- c-BN(110) contacted by VCoSi: ML-r2SCAN with HSE06 band edges (remark: this method failed a lab check) electron barrier height 3.02 eV
- trigonal Sr4CaY6Al19 in P3m1: ML-r2SCAN formation energy -0.44 eV atom⁻¹
- ZnxCd1−xS (x = 0.1875)–AlAs1−xSbx (x = 0.8125) heterointerface, pseudomorphic on GaSb(001): ML-HSE06 + spin-orbit coupling (remark: this method failed a lab check) CBM of the second layer relative to the first layer 1.04 eV
- trigonal Rh3Mn2 in P-3m1, (11-21) surface plane: ML-r2SCAN WF 4.53 eV
- monoclinic Fe9Ni9B8Ir3Rh3 in Pm: ML-r2SCAN plasma frequency 2.85 eV
- rhombohedral Zr15In15Fe6Cu2 in R32: ML-r2SCAN modulus of rigidity (G) 54 GPa
- Ga0.9Be0.1O1.24N0.14/gallium nitride interface: ML-r2SCAN with hybrid band edges (remark: a learned potential made the glass; this method failed a lab check) CBO (insulator relative to the semiconductor) 0.44 eV
- cubic TiCoIrAl in F-43m: ML-r2SCAN estimated bandgap energy 0.00 eV
- tetragonal TbCo2Ge2 in I4/mmm, (101) surface plane: ML-r2SCAN WF 3.85 eV
- monoclinic K2Tl2TiSe6 in Cc: ML-r2SCAN+rVV10 estimated bandgap energy 1.19 eV
- crystalline Sb3HfN4 on top of zirconia, interfacial oxygen 2 nm⁻²: ML-r2SCAN (remark: a learned potential made the glass; this method failed a lab check) effective gate work function φ_m,eff 4.11 eV
- Bi3SbSe6 in P21/m, neutral Se vacancy, Se-rich: ML-r2SCAN+rVV10 E_f 1.49 eV
- tetragonal BaCu3Si5Ni2Sn2 in I4mm: ML-HSE06 estimated bandgap energy 0.00 eV
- cubic Na2CsAlH6 in Fm-3m, (111) surface plane: ML-r2SCAN VBM depth below vacuum 3.58 eV
- rhodium(110) contact to ML α-In2Se3 (octahedral indium down): ML-r2SCAN+rVV10 unrelaxed W_sep 2.68 J/m²
- tetragonal Sc2CoAgC in P4/mmm: ML-r2SCAN ρ(300 K) 23.0 μΩ·cm
- a-Hf0.49Zr0.42Si0.09O2: ML-r2SCAN+rVV10 (remark: a learned potential made the glass) ρ 7.18 g/cm³
- NiZn on Ge(111): ML-r2SCAN with HSE06 band edges (remark: this method failed a lab check) electron barrier height 0.57 eV
- orthorhombic CaMnB4 in Pbam, (110) surface plane: ML-r2SCAN surface formation energy 2.37 J/m²
- double-layer NdTe3: ML-r2SCAN+rVV10 (remark: this method failed a lab check) W_sep 0.376 J/m²
- P63/mmc V2GaC(0001) on P4/nmm WO3(001): ML-r2SCAN+rVV10 with HSE06 band edges (remark: this method failed a lab check) electron barrier height -0.95 eV
- NbAl3 on BeTe(001): ML-r2SCAN energy per unit interface area 1.31 J/m²
- monoclinic La2Ni3Al9 in C2/c: ML-r2SCAN plasma frequency 2.57 eV
- Ag2HgGeTe3O in Cm: ML-HSEsol estimated bandgap energy 0.47 eV
- monoclinic Ca2YSbO6 in P2_1/c, (10-1) surface plane, from the bulk band edges: ML-HSE06 VBM depth below vacuum 7.12 eV
- In0.5625Al0.4375As/Hg0.0625Zn0.125Cd0.8125Se on InP(001): ML-HSE06 + spin-orbit coupling (remark: this method failed a lab check) VBM of the first layer relative to the second layer 0.48 eV
- Pd16S7(110) with a strontium titanate (100) overlayer: ML-r2SCAN+rVV10 (remark: this method failed a lab check) ideal work of separation 1.41 J/m²
- monoclinic Sr2MgTeO6 in C2/m, Li replacing Sr, at the chemical potential limit most favorable to the defect: ML-r2SCAN with HSE06 band edges (remark: further charges may be stable) formation energy (E_F = E_g/2) 0.98 eV
- monoclinic LiLa4H4C4NO2 in P2_1/c: ML-r2SCAN+rVV10 effective mass of a hole (m*_h) 1.33 mₑ
- monoclinic SrCa2MgF8 in P2/m, neutral F vacancy, μ_F at the F-rich limit: ML-r2SCAN E_f 6.69 eV
- KUO2(VO3)3 in C2/c: ML-r2SCAN effective mass of a hole (m*_h) 6.3 mₑ
- palladium(100)/zinc chromite (111) stack, coincidence cell 3: ML-r2SCAN+rVV10 with HSE06 band edges (remark: this method failed a lab check) electron barrier height 2.49 eV